{"compound": "In0.3125Ga0.6875As0.8125P0.1875/In0.375Al0.5Ga0.125As interface on a (001) GaAs substrate", "method": "ML-HSE06 with spin–orbit coupling", "remark": "this method failed a lab check", "valence band offset ΔEv (positive if lower in the second layer) [eV]": 0.16}
{"compound": "ZnSe/Si0.25Ge0.75 interface on a (001) Si0.75Ge0.25 substrate", "method": "ML-HSE06 with spin–orbit coupling", "remark": "this method failed a lab check", "valence band offset ΔEv (positive if lower in the second layer) [eV]": -1.26}
{"compound": "In0.5Ga0.5As/In0.4375Ga0.5625P on InP(110)", "method": "ML-HSE06 with spin–orbit coupling", "remark": "this method failed a lab check", "valence band offset ΔEv (positive if lower in the second layer) [eV]": 0.26}
{"compound": "In0.75Ga0.25As/In0.25Al0.3125Ga0.4375As interface on a (001) Si0.75Ge0.25 substrate", "method": "ML-HSE06 with spin–orbit coupling", "remark": "this method failed a lab check", "valence band offset ΔEv (positive if lower in the second layer) [eV]": 0.32}
{"compound": "In0.625Al0.375As/Hg0.125Mg0.875S0.9375Te0.0625 interface on a (001) InAs0.125P0.875 substrate", "method": "ML-HSE06 with spin–orbit coupling", "remark": "this method failed a lab check", "valence band offset ΔEv (positive if lower in the second layer) [eV]": 1.27}
{"compound": "Si0.21875Ge0.78125/Si0.40625Ge0.5Sn0.09375 interface on a (110) ZnSe substrate", "method": "ML-HSE06 with spin–orbit coupling", "remark": "this method failed a lab check", "valence band offset ΔEv (positive if lower in the second layer) [eV]": -0.01}
{"compound": "Zn0.125Cd0.875Se/GaAs0.4375Sb0.5625 interface on a (001) InP substrate", "method": "ML-HSE06 with spin–orbit coupling", "remark": "this method failed a lab check", "valence band offset ΔEv (positive if lower in the second layer) [eV]": -1.20}
{"compound": "In0.875Ga0.125As/AlAs interface on a (001) InAs0.25P0.75 substrate", "method": "ML-HSE06 with spin–orbit coupling", "remark": "this method failed a lab check", "valence band offset ΔEv (positive if lower in the second layer) [eV]": 0.41}
{"compound": "GaAs0.4375P0.5625/In0.6875Al0.3125As0.4375P0.5625 on GaAs(001)", "method": "ML-HSE06 with spin–orbit coupling", "remark": "this method failed a lab check", "valence band offset ΔEv (positive if lower in the second layer) [eV]": 0.09}
{"compound": "Al0.375Ga0.625P0.0625Sb0.9375/In0.0625Al0.0625Ga0.875Sb interface on a (001) In0.625Ga0.375Sb substrate", "method": "ML-HSE06 with spin–orbit coupling", "remark": "this method failed a lab check", "valence band offset ΔEv (positive if lower in the second layer) [eV]": -0.13}
{"compound": "In0.25Al0.5Ga0.25N/AlN on AlN(0001)", "method": "ML-HSE06 with spin–orbit coupling", "remark": "this method failed a lab check", "valence band offset ΔEv (positive if lower in the second layer) [eV]": 0.83}
{"compound": "Al0.75Ga0.25As0.5625P0.4375/In0.0625Al0.9375P0.5625Sb0.4375 interface on a (001) GaAs substrate", "method": "ML-HSE06 with spin–orbit coupling", "remark": "this method failed a lab check", "valence band offset ΔEv (positive if lower in the second layer) [eV]": -0.65}
{"compound": "GaSb/In0.5Al0.5As0.5Sb0.5 interface on a (110) InAs substrate", "method": "ML-HSE06 with spin–orbit coupling", "remark": "this method failed a lab check", "valence band offset ΔEv (positive if lower in the second layer) [eV]": 0.52}
{"compound": "Cd0.9375Mg0.0625S0.0625Se0.9375/InP interface on a (001) InP substrate", "method": "ML-HSE06 with spin–orbit coupling", "remark": "this method failed a lab check", "valence band offset ΔEv (positive if lower in the second layer) [eV]": -0.32}
{"compound": "GaAs0.5Sb0.5/GaAs0.875Sb0.125 interface on a (001) In0.05Ga0.95As substrate", "method": "ML-HSE06 with spin–orbit coupling", "remark": "this method failed a lab check", "valence band offset ΔEv (positive if lower in the second layer) [eV]": 0.43}
{"compound": "Si/Si0.78125Ge0.21875 interface on a (110) GaAs substrate", "method": "ML-HSE06 with spin–orbit coupling", "remark": "this method failed a lab check", "valence band offset ΔEv (positive if lower in the second layer) [eV]": -0.11}